Estimated by a model fitted to DFT

According to ML-predicted r2SCAN+rVV10, Pm-3m PbTiO3(100) on Fm-3m Rb2O(110) has a work of separation of 1.7 J/m².
At the ML-predicted r2SCAN+rVV10 level, the tetragonal Pt3Ge(101)/trigonal SrMg2Sb2(0001) interface (remark: this method failed a lab check: work of separation) shows a work of separation of 1.8 J/m².
According to ML-predicted r2SCAN+rVV10, the hexagonal VP(10-10)/tetragonal YPO4(110) interface (remark: this method failed a lab check: work of separation) has a work of separation of 0.3 J/m².
According to ML-predicted r2SCAN+rVV10, the cubic YPd3(111)/hexagonal K3As(10-10) interface (remark: this method failed a lab check: work of separation) has a work of separation of 1.1 J/m².
At the ML-predicted r2SCAN+rVV10 level, Mo2N(100) (anti-anatase structure) with an Au(111) overlayer (remark: this method has passed no lab check, and failed one on pairs that react) shows a work of separation of 2.6 J/m².
At the ML-predicted r2SCAN+rVV10 level, the 4H SiC(0001)A/rhombohedral ScCl3(0001) interface shows a work of separation of 0.3 J/m².
According to ML-predicted r2SCAN+rVV10, the SiC(100) (F-43m)/tetragonal BiOCl(001) interface has a work of separation of 0.7 J/m².
According to ML-predicted r2SCAN+rVV10, the cubic Ni3Ge(110)/rhombohedral AlF3(11-20) interface (remark: this method failed a lab check: work of separation) has a work of separation of 0.7 J/m².
At the ML-predicted r2SCAN+rVV10 level, the cubic SiGe(110)/cubic K2O(110) interface shows a work of separation of 1.5 J/m².
According to ML-predicted r2SCAN+rVV10, the hexagonal NbB2(10-11)/tetragonal TaAs(101) interface has a work of separation of 2.3 J/m².
According to ML-predicted r2SCAN+rVV10, the tetragonal Ta3B2(111)/δ-Ni2Si(101) interface has a work of separation of 4.8 J/m².
At the ML-predicted r2SCAN+rVV10 level, the tetragonal Zr3Te(110)/monoclinic Pt3Si(10-1) interface shows a work of separation of 5.4 J/m².
At the ML-predicted r2SCAN+rVV10 level, the hexagonal WC(10-10)/tetragonal CoGa3(001) interface shows a work of separation of 3.8 J/m².
At the ML-predicted r2SCAN+rVV10 level, Pm-3m RuAl(110) on P4/mmm CoPt(001) shows a work of separation of 4.2 J/m².
At the ML-predicted r2SCAN+rVV10 level, C2/m In2Ge2O7(010) on R-3c Ga2O3(0001) shows a work of separation of 2 J/m².
According to ML-predicted r2SCAN+rVV10, the AlB2-type YbSi2(10-11)/tetragonal Mn2Au(001) interface has a work of separation of 2.5 J/m².
At the ML-predicted r2SCAN+rVV10 level, the L12 VIr3(110)/A15 Nb3Te(110) interface shows a work of separation of 6.2 J/m².
According to ML-predicted r2SCAN+rVV10, the trigonal Zr5Te6(10-10)/trigonal ZrTe2(0001) interface has a work of separation of 0.3 J/m².
According to ML-predicted r2SCAN+rVV10, Al2O3(0001) (corundum structure) with a Ca(111) overlayer (remark: this method failed a lab check: a work of adhesion's change between two substrates) has a work of separation of 1.7 J/m².
According to ML-predicted r2SCAN+rVV10, the antifluorite Li2O(111)/trigonal MgCl2(0001) interface has a work of separation of 0.2 J/m².
At the ML-predicted r2SCAN+rVV10 level, the WC-type MoP(10-10)/rutile IrO2(110) interface shows a work of separation of 3.2 J/m².
At the ML-predicted r2SCAN+rVV10 level, I-4 Zr3Te(110) on Fd-3m Mg2GeO4(110) (remark: this method failed a lab check: work of separation) shows a work of separation of 3.1 J/m².
According to ML-predicted r2SCAN+rVV10, the cubic Ir(111)/hexagonal Ta4AlC3(0001) interface has a work of separation of 6.3 J/m².
At the ML-predicted r2SCAN+rVV10 level, P-3m1 Co2AlSi2(01-11) on Im-3m Fe(100) shows a work of separation of 3.8 J/m².
According to ML-predicted r2SCAN+rVV10, the tetragonal Ta2Ni(101)/cubic Ge(100) interface (remark: this method failed a lab check: work of separation) has a work of separation of 3.5 J/m².
According to ML-predicted r2SCAN+rVV10, Fm-3m Ir(111) on Pnma Sb2Se3(100) (remark: this method failed a lab check: work of separation) has a work of separation of 1.9 J/m².
According to ML-predicted r2SCAN+rVV10, Pnma IrGe(011) on Fd-3m HfMo2(100) has a work of separation of 4.7 J/m².
At the ML-predicted r2SCAN+rVV10 level, the delafossite PtCoO2(0001)/cubic TaIr3(111) interface shows a work of separation of 6.5 J/m².
According to ML-predicted r2SCAN+rVV10, the α-Al(111)/cubic HoTl(100) interface has a work of separation of 2.3 J/m².
At the ML-predicted r2SCAN+rVV10 level, the cubic SrHg(111)/tetragonal CuAl2(211) interface shows a work of separation of 1.7 J/m².
At the ML-predicted r2SCAN+rVV10 level, the bcc V(110)/rhombohedral LiPb(10-11) interface shows a work of separation of 2.4 J/m².
According to ML-predicted r2SCAN+rVV10, Ta2O5(111) (B-type pentoxide structure) with a Rh(001) overlayer (remark: this method failed a lab check: a work of adhesion's change between two substrates) has a work of separation of 1.4 J/m².